Machine-learning estimates, not calculations

[estimated r2SCAN+rVV10] cubic Ti2C(110) covered by hexagonal AlB2(10-12): work of separation (WoS) = 4.18 J/m^2
[estimated r2SCAN+rVV10] In(101)/rock salt-structured NaCl(110) stack (remark: this method failed a lab check: a work of adhesion's change between two substrates): interfacial cleavage energy = 0.34 J/m^2
[estimated r2SCAN+rVV10] Im-3m V(100) on Pm-3m ThRh3(110): work of separation (WoS) = 5.74 J/m^2
[estimated r2SCAN+rVV10] R-3m Bi4Se3(0001) on P-3m1 Ge2As2Te5(0001) (remark: this method failed a lab check: work of separation): work of separation (WoS) = 0.38 J/m^2